{"compound": "SiTeSe", "space_group": "I212121, no. 24", "system": "Se_Si", "method": "ML-HSE06", "remark": "further charges may be stable", "transition level above valence band (+1/0) [eV]": 0.50}
{"compound": "GeTe", "space_group": "R3m, no. 160", "system": "Ti_Ge", "method": "ML-DD-RSH-CAM", "remark": "further charges may be stable", "transition level above valence band (+1/0) [eV]": 0.06}
{"compound": "BeGeN2", "space_group": "I-42d", "system": "Sb on Ge's site", "method": "ML-HSE06", "remark": "further charges may be stable", "transition level above valence band (+1/0) [eV]": 3.85}
{"compound": "Ba5P8", "space_group": "C2/m, no. 12", "system": "Vac_P", "method": "ML-r²SCAN with HSE06 band edges", "remark": "further charges may be stable", "transition level above valence band (+1/0) [eV]": 1.52}
{"compound": "Bi3InSn2Se8", "space_group": "C2/m, no. 12", "system": "Sb_Sn", "method": "ML-HSE06", "remark": "further charges may be stable", "transition level above valence band (+1/0) [eV]": 0.66}
{"compound": "ThO2", "space_group": "P21/c, no. 14", "system": "O_i", "method": "ML-PBE0", "remark": "further charges may be stable", "transition level above valence band (+1/0) [eV]": 0.88}
{"compound": "VOF3", "space_group": "P21/c, no. 14", "system": "H_i", "method": "ML-HSE06", "remark": "further charges may be stable", "transition level above valence band (+1/0) [eV]": 3.25}
{"compound": "HgSe", "space_group": "P3221, no. 154", "system": "S_Hg", "method": "ML-r²SCAN+rVV10 with HSE06 band edges", "remark": "further charges may be stable", "transition level above valence band (+1/0) [eV]": 0.49}